A fitted model's guesses for known or invented materials

Calculations on the InOs₂O₅ (023) surface (space group Cmcm, orthorhombic) with ML-DFT-r2SCAN yield an E_surf of 1.04 J/m².
Calculations on the CaZnGa₄ (150) surface (space group Cmcm, orthorhombic) with ML-DFT-r2SCAN yield an E_surf of 0.70 J/m².
With ML-DFT-r2SCAN, we obtain for Ti₂ZrC (space group Cmmm, orthorhombic) (remark: without LO-TO splitting) a highest Γ-point phonon frequency of 665 cm⁻¹.
Calculations on BaSrIn₂S₅ (space group P2₁/c, monoclinic) with ML-DFT-r2SCAN yield a predicted bandgap energy of 2.36 eV.
With ML-r2SCAN+rVV10 with HSE06 band edges, we obtain for the single-layer MoSSe (Se side down)/IrTe₂ interface (remark: this method failed a lab check) a ΦBn of 1.16 eV.
With ML-DFT-HSE06, we obtain for Sb_Zn in ZnSiSb₂ (space group I4̄2d, tetragonal) (remark: further charges may be stable) a trap level Et − Ev (0/-) of 0.88 eV.
With ML-DFT-r2SCAN, we obtain for Sb on top of GaAs(100) a γ_int of 0.61 J/m².
With ML-r2SCAN+rVV10, we obtain for amorphous Si22S12Te66 (remark: a learned potential made the glass) a density of 4.45 g/cm3.
With ML-HSE06+SOC, we obtain for In0.5Al0.125Ga0.375P/GaAs0.125P0.875 on InAs(001) (remark: this method failed a lab check) a band offset CBM(second layer) − CBM(first layer) of -0.25 eV.
Calculations on C₁₂H₁₀Br₃P (space group C2/c, monoclinic) with ML-DFT-HSE06 yield a predicted bandgap energy of 4.09 eV.
With ML-DFT-r2SCAN, we obtain for Sb6Nb3Te2Se3 (space group P21/m) a bulk modulus K of 62 GPa.
With ML-r2SCAN+rVV10 with HSE06 band edges, we obtain for the hexagonal Ti₂GaN(0001)/monoclinic HfS₃(001) interface (remark: this method failed a lab check) a ΦBn of -0.05 eV.